# A fitted model's guesses for known or invented materials (not calculations)

* hcp Tl(10-10) on top of rhombohedral Al2O3(0001), coincidence cell 3: ML-r²SCAN+rVV10 with HSE06 band edges (remark: this method failed a lab check) φ_Bn 4.67 eV